Machine-learning estimates, not calculations

With ML-r2SCAN+rVV10, we obtain for a Na(100)/MgAl2C2(0001) junction (remark: this method failed a lab check: work of separation) a work of separation of 0.45 J/m².

Calculations on CuPd(110) on Ga2O3(11−20) (corundum structure) with ML-r2SCAN+rVV10 (remark: this method failed a lab check: a work of adhesion's change between two substrates) yield a work of separation of 1.38 J/m².

Calculations on Pnma PtGe(011) on Pbam PbZrO3(011) with ML-r2SCAN+rVV10 (remark: this method failed a lab check: work of separation) yield a work of separation of 1.26 J/m².

Calculations on a CuMnAs(001)/Nb3Pt(110) junction with ML-r2SCAN+rVV10 yield a work of separation of 3.98 J/m².

Calculations on an AuZn(110)/Na(110) junction with ML-r2SCAN+rVV10 yield a work of separation of 1.37 J/m².

With ML-r2SCAN+rVV10, we obtain for a ScPt(110)/YScO3(001) junction (remark: this method failed a lab check: work of separation) a work of separation of 2.26 J/m².

Calculations on a La(111)/Mo-terminated CuAl2-type Mo2B(001) stack with ML-r2SCAN+rVV10 (remark: this method has passed no lab check, and failed one on pairs that react) yield a work of separation of 3.07 J/m².

Calculations on a HoTl(100)/Cu(110) junction with ML-r2SCAN+rVV10 yield a work of separation of 3.25 J/m².

Calculations on Fd-3m LaRu2(100) on P21212 Pd7Se4(100) with ML-r2SCAN+rVV10 yield a work of separation of 3.31 J/m².

Calculations on an YNi2(100)/BaHBr(001) junction with ML-r2SCAN+rVV10 (remark: this method failed a lab check: work of separation) yield a work of separation of 0.55 J/m².

Calculations on a Pd3B(001)/GaP(110) junction with ML-r2SCAN+rVV10 (remark: this method failed a lab check: work of separation) yield a work of separation of 1.96 J/m².

With ML-r2SCAN+rVV10, we obtain for a LiPb(10-11)/Ta2GaC(0001) junction a work of separation of 2.65 J/m².